Rough figures, taken from calculations and perturbed at random

ferroelectric orthorhombic HfO2, nearest-neighbor pair of substitutional lanthanum on the hafnium sublattice and a F_O substitution by approximate HSE06 (remark: the host may rearrange around F_O–La_Hf(+2); the host may rearrange around La_Hf(+1)) -> stabilization energy of the pair in F_O(+1) + La_Hf(+1) → F_O–La_Hf(+2) -0.07 eV